Machine-learning estimates for materials that may not exist.

Calculations on a scandium vacancy (VSc) in MgScAgS3 (magnesium scandium silver sulfide) [P21/m] (in the growth that favours it most) with ML-r²SCAN+rVV10 with HSE06 band edges (remark: further charges may be stable) yield a formation energy with Fermi level in mid gap of 0.5 eV. With ML-r2SCAN meta-GGA, we obtain for amorphous SiO2/HfO2 with an oxide layer of 75% Al and 25% Lu (remark: a learned potential made the glass; this method failed a lab check; the HfO2 is largely crystalline) a threshold shift of 0.03 V. Calculations on B11H8BrN3O2 [P-1] with ML-r²SCAN+rVV10 yield a predicted band gap of 3.6 eV. With ML-HSE06 + SOC, we obtain for the In0.625Al0.25Ga0.125As/GaAs0.3125Sb0.6875 interface (substrate: InP(001)) (remark: this method failed a lab check) an electron barrier from the first layer into the second of 0.4 eV. Calculations on the Si0.28125Ge0.71875/ZnS0.375Se0.625 interface (substrate: Si0.75Ge0.25(110)) with ML-HSE06 + SOC (remark: this method failed a lab check) yield a hole barrier from the first layer into the second of 1.6 eV. With ML-HSE06 hybrid DFT, we obtain for selenium substituting for oxygen (SeO) in ZnInGaO4 (IGZO) [R3m] (remark: further charges may be stable) a transition level above valence band (0/-1) of 3.7 eV. With ML-r²SCAN+rVV10, we obtain for In4Ge4Si4AsP3 [Cm] a hole mass of 0.30 m_e. With ML-r2SCAN meta-GGA, we obtain for Co3Fe on amorphous ZrO2 with 4.5 O/nm² between them (remark: a learned potential made the glass) a unrelaxed work of separation of 2.7 J/m². Calculations on a (010) slab of SnSiTe3 [P21/c] with ML-r2SCAN meta-GGA yield a surface energy of 0.1 J/m². Calculations on a (01-11) slab of Au2GaAl7Gd4O21 [P3] with ML-r2SCAN meta-GGA yield an ionization potential of 6.2 eV. Calculations on nickel containing dissolved potassium at 900 kelvin with ML-r2SCAN meta-GGA yield a free energy of segregation to grain boundaries of -2.0 eV. Calculations on cubic HfN (100) grown on orthorhombic In4Se3 (100) with ML-r²SCAN+rVV10 (remark: this method failed a lab check) yield a work of separation of 1.3 J/m².